Surrogate-model predictions

surrogate r2SCAN predicts that Fe migration by the vacancy mechanism in SiC (P63mc) (4H, on Si's site, paired with a vacancy of Si, charge -2) has an energy barrier for diffusion (excluding formation) of 3.58 eV.